These calculated values have been blurred a little, so none is exact.

Result for a bilayer with WTeSe on top of WS₂ (remark: this method failed a lab check: barrier for holes), approximate r²SCAN+rVV10 with HSE06 band edges level, barrier height for holes going from WS₂ to WTeSe: about -0.2 eV.
The approximate r²SCAN+rVV10 with HSE06 band edges result for the barrier height for holes going from HfSe₂ to Sb₂Te₂Se of a bilayer with Sb₂Te₂Se on top of HfSe₂ (remark: this method failed a lab check: barrier for holes) is about -0.4 eV.
As for a bilayer with PbBi₂Te₄ on top of SnS₂ (remark: this method failed a lab check: barrier for holes), the barrier height for holes going from SnS₂ to PbBi₂Te₄ with approximate r²SCAN+rVV10 with HSE06 band edges comes out at about -1.38 eV.
This section concerns MoSSe on antimonene (remark: this method failed a lab check: barrier for holes), whose barrier height for holes going from antimonene to MoSSe in approximate r²SCAN+rVV10 with HSE06 band edges is about 0.8 eV.
The approximate r²SCAN+rVV10 with HSE06 band edges result for the barrier height for holes going from BiOCl to SnO of a bilayer with SnO on top of BiOCl (remark: this method failed a lab check: barrier for holes) is about -1.96 eV.
For a system consisting of a bilayer with MoO₃ on top of PtO₂ (remark: this method failed a lab check: barrier for holes), the approximate r²SCAN+rVV10 with HSE06 band edges barrier height for holes going from PtO₂ to MoO₃ is 1.40 eV.
Approximate r²SCAN+rVV10 with HSE06 band edges puts the barrier height for holes going from MoSi₂N₄ to MgCl₂ for a bilayer with MgCl₂ on top of MoSi₂N₄ (remark: this method failed a lab check: barrier for holes) at about 3.6 eV.
Evaluating the barrier height for holes going from SnSe₂ to arsenene for a bilayer with arsenene on top of SnSe₂ (remark: this method failed a lab check: barrier for holes) with approximate r²SCAN+rVV10 with HSE06 band edges gives about -1.23 eV.
Here the barrier height for holes going from CH to PbO for a bilayer with PbO on top of CH (remark: this method failed a lab check: barrier for holes) is given by approximate r²SCAN+rVV10 with HSE06 band edges as -0.19 eV.
This section concerns a bilayer with CdCl₂ on top of In2Se3-tet (remark: this method failed a lab check: barrier for holes), whose barrier height for holes going from In₂Se₃-tet to CdCl₂ in approximate r²SCAN+rVV10 with HSE06 band edges is about 4.0 eV.
When arsenene on MoSi2N4 (remark: this method failed a lab check: barrier for holes) is treated with approximate r²SCAN+rVV10 with HSE06 band edges, the barrier height for holes going from MoSi₂N₄ to arsenene is -0.12 eV.
[approximate r²SCAN+rVV10 with HSE06 band edges] The barrier height for holes going from GaSe to LaOBr for LaOBr on GaSe (remark: this method failed a lab check: barrier for holes) is 1.7 eV.
Result for a bilayer with YOBr on top of SnSe₂ (remark: this method failed a lab check: barrier for holes), approximate r²SCAN+rVV10 with HSE06 band edges level, barrier height for holes going from SnSe₂ to YOBr: about 1.75 eV.
Applied to PtTeS on PtTe2 (remark: unreliable, as it has next to no gap; this method failed a lab check: barrier for holes), approximate r²SCAN+rVV10 with HSE06 band edges gives the barrier height for holes going from PtTe₂ to PtTeS as 1.89 eV.
When a bilayer with PdS₂ on top of WSSe (remark: this method failed a lab check: barrier for holes) is treated with approximate r²SCAN+rVV10 with HSE06 band edges, the barrier height for holes going from WSSe to PdS₂ is 1.22 eV.
